Rough figures, taken from calculations and perturbed at random

compound	symmetry	case	theory	remark	result
IGZO	P2/m, monoclinic	Li_Zn–Li_Zn center, ordered arrangement of the alloy atoms	approximate hybrid DFT (HSE06)	the host may rearrange around Li_Zn–Li_Zn(0)	pairing energy for Li_Zn⁰ + Li_Zn⁰ -> (Li_Zn–Li_Zn)⁰ (> 0 is attractive) 0.24 eV
wurtzite AlN	P63mc	Sc on Al's site next to a vacancy of N	approximate hybrid DFT (HSE06)	-	pairing energy for Sc_Al⁰ + Va_N⁻ -> (Sc_Al–Va_N)⁻ (> 0 is attractive) 1.72 eV